ML-r2SCAN gives orthorhombic TaMn intermetallic in Pmma a 550 nm reflectance of 59 %. ML-r2SCAN predicts that orthorhombic SrLaB$_{12}$ (strontium lanthanum boride) in Immm has a 550 nm reflectance of 24 %. ML-r2SCAN gives orthorhombic InMo$_3$Cr$_4$ intermetallic in Pmmm a 550 nm reflectance of 57 %. ML-r2SCAN gives Sc4Al3Ir4Ru4Rh in Imm2 a 550 nm reflectance of 47 %. ML-r2SCAN predicts that tetragonal ScGaSb (scandium gallium antimonide) in I4/mmm has a 550 nm reflectance of 51 %. ML-r²SCAN+rVV10 gives UNi2Te2Se in P2_1/m, No. 11 a 550 nm reflectance of 41 %. ML-r2SCAN predicts that trigonal CoZn$_6$Al$_3$Ca$_4$Ge$_{18}$ in P$\bar{3}$m1 has a 550 nm reflectance of 50 %. ML-r2SCAN predicts that tetragonal AgV$_2$Ir$_3$ intermetallic in P4/mmm has a 550 nm reflectance of 63 %. ML-r2SCAN gives tetragonal Ba$_2$Au$_3$Sn$_4$Bi intermetallic in P$\bar{4}$m2 a 550 nm reflectance of 55 %. ML-r2SCAN predicts that orthorhombic LaGa$_5$Si$_3$ (lanthanum gallium silicide) in Cmcm has a 550 nm reflectance of 66 %. ML-r2SCAN gives monoclinic Yb$_2$Zr$_{13}$ZnIn$_8$ intermetallic in C2/m a 550 nm reflectance of 51 %. ML-r2SCAN predicts that tetragonal Ag$_2$Nb$_2$Rh intermetallic in I4/mmm has a 550 nm reflectance of 60 %.